Note: every value here is a machine-learned estimate of the named method's result; none was calculated or measured. Some random noise has been added.

System: the Ca-B pair (Ca_Y–B_i) in cubic Y2O3 (#206); functional: ML-estimated HSE06 hybrid DFT; binding energy (positive if they attract) (between neutral defects): about 5.7 eV.
For an interstitial hydrogen atom bound to the vacancy-dopant cluster Te3V in Ge, the attachment energy (one extra neutral interstitial joining a neutral cluster, positive if bound) expected from ML-estimated HSE06 hybrid DFT is 1.8 eV.
Checked the ML-estimated r2SCAN meta-GGA relaxed work of separation for an overlayer of Co(0001) on delafossite-structured PtCoO2(01-12) with chromium at a coverage of 0.31 ML at the buried interface (remark: not checked against measurements) and got 2.5 J/m^2.
For zirconium at an interstitial site where Zn meets Ge(001) (remark: an idealized interface), we find the ML-estimated r2SCAN meta-GGA segregation energy (dopant energy at the best interface site minus that inside the semiconductor) to be about -2.6 eV.
As for substitutional zinc on the Ge site at the interface that Ge(110) forms with Er3Si5 (AlB2 type with ordered vacancies) (remark: an idealized interface), the segregation energy (energy change on moving the dopant from inside the semiconductor to its most stable interface site) with ML-estimated r2SCAN meta-GGA comes out at -0.95 eV.
For the Sb_Si substitutional defect at the interface of Si(110) with an overlayer of Zr3Cu4Si2 (remark: an idealized interface), the bulk-to-interface transfer energy (dopant energy at the best interface site minus that in the semiconductor) expected from ML-estimated r2SCAN meta-GGA is about -0.9 eV.
As for Cr(110) on CrB-structured YSi(111) with 9.0 chlorine atoms per square nanometre where the two meet (remark: this method has passed no lab check, and failed one on pairs that react), the relaxed work of adhesion with ML-estimated r2SCAN+rVV10 comes out at 0.8 J/m^2.
In the ML-estimated r2SCAN+rVV10 description of the Sn(100)-on-C40-structured TaSi2(10-11) interface carrying chromium at 8.1 atoms per nm² (remark: this method has passed no lab check, and failed one on pairs that react), the interfacial work of separation is 2.3 J/m^2.
What does ML-estimated r2SCAN meta-GGA give for the solute segregation energy (energy with the dopant at its preferred interface site less that with it in the semiconductor) of substitutional phosphorus on the Si site at the interface of YGe on Si(111) (remark: an idealized interface)? about -1.0 eV.
ML-estimated r2SCAN meta-GGA segregation energy (energy change on moving the dopant from inside the semiconductor to its most stable interface site) for an interstitial zinc atom in the interfacial region of Nb3Ge (A15)/Ge(111) (remark: an idealized interface): -1.6 eV.
ML-estimated HSE06 hybrid DFT predicts the defect-defect binding energy for the nearest-neighbour configuration of one titanium atom in place of a host Mo atom and chlorine at a site normally held by Se in 1L MoSe2 (remark: all defects neutral) to be 1.9 eV.
The predicted bulk-to-interface transfer energy (dopant energy at the best interface site minus that in the semiconductor) for beryllium occupying one Ge site placed at the LaSi-on-Ge(001) interface (remark: an idealized interface), using ML-estimated r2SCAN meta-GGA, is -0.7 eV.
In the ML-estimated HSE06 hybrid DFT description of the complex formed when an interstitial boron atom joins a monovacancy with one Be substituted in its first shell in silicon-I, the neutral-interstitial binding energy is 6.41 eV.
